Surrogate-model predictions

Within ML-predicted r2SCAN+rVV10, P4/mmm BaNb4O6(100) on F-43m CdS(100) (remark: this method failed a lab check: work of separation) is found to have a work of interfacial separation of 1.8 J/m^2.
W(111) (Im-3m) on ErMg(100) (Pm-3m) was studied in ML-predicted r2SCAN+rVV10, where its work of interfacial separation equals 3.7 J/m^2.
Au(110) (Fm-3m) on ScPt(111) (Pm-3m) was studied in ML-predicted r2SCAN+rVV10, where its work of interfacial separation equals 3.4 J/m^2.
WB(001) (I41/amd) on CuCrO2(1-102) (R-3m) was studied in ML-predicted r2SCAN+rVV10 (remark: this method failed a lab check: work of separation), where its work of interfacial separation equals 2.2 J/m^2.
Fm-3m Pb(100) on Im-3m W(100) was studied in ML-predicted r2SCAN+rVV10, where its work of interfacial separation equals 2.8 J/m^2.
Within ML-predicted r2SCAN+rVV10, NdTe(100) (Fm-3m) on NaCl(100) (Fm-3m) (remark: this method failed a lab check: work of separation) is found to have a work of interfacial separation of 0.2 J/m^2.
La(0001) (P63/mmc) on Hf5Ge3(10-10) (P63/mcm) was studied in ML-predicted r2SCAN+rVV10, where its work of interfacial separation equals 2.6 J/m^2.
CuAu(101) (P4/mmm) on IrGe4(10-11) (P3121) was studied in ML-predicted r2SCAN+rVV10, where its work of interfacial separation equals 2 J/m^2.